Q: What does ML-r2SCAN give for tetragonal In4Pt3MgBa2 [#115]?
A: The cohesive energy is 3.96 eV/atom.

Q: What does ML-r2SCAN give for triclinic As2OsO6 [#2]?
A: The cohesive energy is 4.54 eV/atom.

Q: What does ML-r2SCAN give for tetragonal Sn2La4C [#139]?
A: The cohesive energy is 5.02 eV/atom.

Task: estimate the ML-r2SCAN+rVV10 result for triclinic Cs2PS5 [#2].
Answer: cohesive energy 3.50 eV/atom